Surrogate-model predictions

ML-predicted r2SCAN+rVV10 gives Cmce BaB2Se6(001) covered by P43212 Cu2S(100) an ideal work of separation of 0.28 J/m2.